{"formula": "B2GdAlO6", "sg": "P2_1/c", "case": "at 300 K", "xc": "ML-r2SCAN meta-GGA", "lattice thermal conductivity without isotope scattering [W/mK]": 7.1}
{"formula": "SrSn2S5", "sg": "P2", "case": "at 300 K", "xc": "ML-r2SCAN+rVV10", "lattice thermal conductivity without isotope scattering [W/mK]": 0.96}
{"formula": "SbAs2", "sg": "P4_32_12", "case": "temperature: 300", "xc": "ML-r2SCAN meta-GGA", "κL (avg., isotopically pure, 300 K, r2SCAN-BTE) [W/mK]": 3.6}
{"formula": "Y5LuN6", "sg": "C2/m", "xc": "ML-r2SCAN meta-GGA", "κL (avg., isotopically pure, 300 K, r2SCAN-BTE) [W/mK]": 9.1}
{"formula": "LiBSe2", "sg": "I-42d", "case": "at 300 K", "xc": "ML-r2SCAN meta-GGA", "lattice thermal conductivity without isotope scattering [W/mK]": 10.8}
{"formula": "KRbY2Zr2O8", "sg": "P212121", "case": "at 300 K", "xc": "ML-r2SCAN meta-GGA", "lattice thermal conductivity without isotope scattering [W/mK]": 2.84}
{"formula": "CsSc2F7", "sg": "Cmc2_1", "xc": "ML-r2SCAN meta-GGA", "κL (avg., isotopically pure, 300 K, r2SCAN-BTE) [W/mK]": 1.49}
{"formula": "Cr2GeO5", "sg": "Pmmn", "case": "at 300 K", "xc": "ML-r2SCAN+U", "lattice thermal conductivity without isotope scattering [W/mK]": 31.1}
{"formula": "CaMg2P2", "sg": "P-3m1", "case": "at 300 K", "xc": "ML-r2SCAN meta-GGA", "lattice thermal conductivity without isotope scattering [W/mK]": 8.2}
{"formula": "Y4O4(O2)F2", "sg": "R-3m", "case": "temperature: 300", "xc": "ML-r2SCAN meta-GGA", "κL (avg., isotopically pure, 300 K, r2SCAN-BTE) [W/mK]": 5.3}
{"formula": "SrGa2Se2O2", "sg": "Cccm", "case": "at 300 K", "xc": "ML-r2SCAN meta-GGA", "lattice thermal conductivity without isotope scattering [W/mK]": 3.6}
{"formula": "Na4Ca2MgSi2N6", "sg": "C2/m", "case": "at 300 K", "xc": "ML-r2SCAN meta-GGA", "lattice thermal conductivity without isotope scattering [W/mK]": 5.9}
{"formula": "BO2", "sg": "P-1", "case": "at 300 K", "xc": "ML-r2SCAN meta-GGA", "lattice thermal conductivity without isotope scattering [W/mK]": 10.6}
{"formula": "Zn3In3As3SeS2", "sg": "P-1", "case": "at 300 K", "xc": "ML-r2SCAN+rVV10", "lattice thermal conductivity without isotope scattering [W/mK]": 7.0}
{"formula": "AgK3Se5", "sg": "P1", "xc": "ML-r2SCAN+rVV10", "κL (avg., isotopically pure, 300 K, r2SCAN-BTE) [W/mK]": 0.47}
{"formula": "Sr2Ca4Tl4In2O15", "sg": "P2_1", "case": "at 300 K", "xc": "ML-r2SCAN meta-GGA", "lattice thermal conductivity without isotope scattering [W/mK]": 1.95}